Approximate values from a learned model (not first-principles results)

ML-r²SCAN+rVV10 with HSE06 band edges gives PbTi<sub>3</sub>O<sub>7</sub> (001) on ZnIn<sub>2</sub>Te<sub>4</sub> (100), coincidence cell 2 a VBO (PbTi<sub>3</sub>O<sub>7</sub> relative to ZnIn<sub>2</sub>Te<sub>4</sub>) of -1.0 eV.